Crystal & Symmetry & Method & Result \\
\hline
antifluorite potassium telluride (111) with a cubic lithium chloride (100) overlayer & - & ML-r2SCAN+rVV10 & interface dipole 0.5 eV \\
CaMnNiGe2 & I-4m2 & ML-r2SCAN & plasma frequency along the direction where it is highest 2.9 eV \\